Neural-network predictions (not calculations):

| Compound | Space group | Theory | Remark | Result |
|---|---|---|---|---|
| cubic CdS(111)B/orthorhombic PtF4(100) | - | ML-r²SCAN+rVV10 with HSE06 band edges | - | VBO (CdS relative to PtF4) 0.98 eV |
| MoV on amorphous SiO2 | - | ML-r2SCAN meta-GGA | a learned potential made the glass | unrelaxed work of adhesion 2.03 J/m^2 |
| rhombohedral Sc6ZrN7 | R-3m | ML-r2SCAN meta-GGA | without LO-TO splitting | ω_max(Γ) 652 cm⁻¹ |
| tetragonal Te4ZrN5 | I4/m | ML-r2SCAN meta-GGA | - | bulk modulus B0 60 GPa |